Machine-learning estimates, not calculations

crystal & functional & remark & work of separation [J/m²] \\
\hline
Sr(111) bonded to O-terminated PtCoO2(0001) & surrogate r2SCAN+rVV10 & this method has passed no lab check, and failed one on pairs that react & 4.58 \\
film of C2/m BaBiO3(111) on P3_121 Te(10-10) & surrogate r2SCAN+rVV10 & - & 0.74 \\